Estimates, from a fitted model

compound | ML-estimated bandgap [eV]
K2BaNb2Se11, 1.5
Tl12Si3S8Se18As8, 1.5
KAl0.3Te1.7O6, 2.1
monoclinic Pr3AsS5Cl2 [Cc, monoclinic], 2.7
RbInO2, 3.6
CuPtS2, 0.8
monoclinic Sr0.92Zn0.08CdB2O5 [C2/c, monoclinic], 4.3
Fe0.41Zn0.59O, 2.5
Cs1.95Na0.05Sb, 0.61
Na0.9K0.1V3O8, 2.2
La3Al0.95Ga0.05S6, 2.9
monoclinic Cs0.2K0.8InS2 [C2/c, monoclinic], 3.1
Na3ZnO3, 3.1
monoclinic LiBaB5O9 [P21/c, monoclinic], 5.6
tetragonal Sm2Ni2Se2O3 [I4/mmm, tetragonal], 0.9
NaMg2BCl2O3, 7.1